Learned estimates of DFT results for real and hypothetical materials:

ML-r²SCAN run on Sc5Rh2Ga4 in Pbam finished: interband ε2 (3 eV) = 13.9